# Learned estimates of DFT results for materials that may not exist (not first-principles results)

an ML model of a dielectric-dependent hybrid+SOC run on β-Al0.75In0.25GaO3/β-Al1.25In0.5Ga0.25O3 on β-Ga2O3(001) (remark: this method failed a lab check) finished: valence band offset ΔEv (positive if lower in β-Al1.25In0.5Ga0.25O3) = 0.1 eV
an ML model of a dielectric-dependent hybrid+SOC run on interface of Pb0.5Ca0.5SnO3 with PbTiO3, coherently strained to (001)-oriented LaGa0.75Sc0.25O3 (remark: this method failed a lab check) finished: valence band offset ΔEv (positive if lower in PbTiO3) = -0.4 eV